Neural-network predictions for materials that may not exist (not simulated directly).

When triclinic Hf-Pd-Au compound Hf9Pd4Au(1 0 -1) surface (space group P-1) is calculated with ML-RPBE, the adsorption energy of H by RPBE is -0.82 eV.
When a (0 0 1)-oriented surface of monoclinic tantalum manganese carbide (Ta2Mn2C3) (space group C2/m) is calculated with ML-RPBE, the adsorption energy of N by RPBE is -0.47 eV.